These calculated values have been blurred a little, so none is exact

Q: What does approximate HSE06 give for B on C's site next to interstitial H in 3C-SiC in F-43m?
A: The +1/0 transition level relative to the CBM (downward) is 2.64 eV.

Task: estimate the approximate HSE06 result for Ca at a site normally held by Ga as a nearest neighbour of Li at a site normally held by Ga in β-Ga2O3 (remark: the host may rearrange around Ca_Ga–Li_Ga(+1)).
Answer: distance of the +1/0 level below the conduction band 4.05 eV